To the reader: each result here is what a machine-learned model estimates the named functional would give, not a calculation or measurement. Some random noise has been added.

[ML-HSE06] The pairing energy for neutral defects (isolated defects minus complex) for the boron-bismuth pair (Bᵢ–Bi_O) in alpha-Al₂O₃ is about 5.3 eV.
When one Mo atom in an interstitial position trapped by a vacant site bordered by one Sn in substitutional positions in diamond cubic Si (Fd-3m) (remark: all defects neutral) is treated with ML-HSE06, the stepwise interstitial binding energy is 2.44 eV.
Our ML-HSE06 estimate of the total binding energy (neutral cluster relative to all its separate neutral parts, positive if bound) for a vacant site bordered by one Zn and one S in substitutional positions in silicon-I is 4.76 eV.
With the ML-r2SCAN+rVV10 functional, the work of separation after relaxation for the cadmium(0001)/lithium niobate (11-20) (lithium niobate structure) stack with S at a dose of 1.3e15 cm^-2 between the layers (remark: this method failed a lab check: a work of adhesion's change between two substrates) works out to 0.1 J m⁻².
Q: What is the ML-HSE06 E$_{bind}$ (energy cost of separating the pair) for neutral pair from neutral constituents for the Na-Ru pair (Na$_\text{In}$–Ru$_\text{In}$) in CuAu-I ordered In$_{0.5}$Ga$_{0.5}$As (P$\bar{4}$m2, No. 115, an ordered alloy)? A: 0.5 eV.
The entry for the titanium nitride (001)/thorium dioxide (110) (fluorite structure) junction incorporating S at 8.3 atoms per nm² (remark: this method failed a lab check: a work of adhesion's change between two substrates) records the ML-r2SCAN+rVV10 interfacial work of separation as 0.68 J m⁻².
